monoclinic Cu2 Ge2 Pb1 S4 Se1 (Cm) by ML-r²SCAN → wavenumber of the most intense infrared band 308 1/cm
Y3ScSi2C (Immm) by ML-r²SCAN → Young's modulus 150 GPa